Estimated by a model fitted to DFT

polar orthorhombic HfO2, Lu on Hf's site next to interstitial N / ML-estimated HSE06 / charge-neutral pair binding energy 2.36 eV